Machine-learning estimates, not calculations

| Compound | Space group | Case | Method | Complex binding energy with E_F at the valence band's top [eV] |
|---|---|---|---|---|
| alpha-quartz SiO2 | P3221 | interstitial F atom directly beside Li occupying one Si site | ML-predicted HSE06 | 1.55 |